Pmmn Cu3Sn(100) on P63mc AlN(11-20) by ML-r2SCAN+rVV10 with HSE06 band edges (remark: this method failed a lab check) → n-type Schottky barrier 2.85 eV
MoNb₃Lu₁₂O₂₇N in P1, (011) slab by ML-DFT-r2SCAN → E_surf 1.10 J m-2
Ni₁₃Al₂ intermetallic in P1̄, (100) slab by ML-DFT-r2SCAN → E_vac − EF 4.69 eV
Rb2Au3Te3 in P-62m by ML-DFT-r2SCAN → shear modulus μ 9.5 GPa